These calculated values have been blurred a little, so none is exact

We ran approximate HSE06 on Si in place of one Zr atom paired with Ti substituting for Zr in monoclinic ZrO2 in P21/c and found that its transition level for 0/-1 relative to the VBM is 3.51 eV.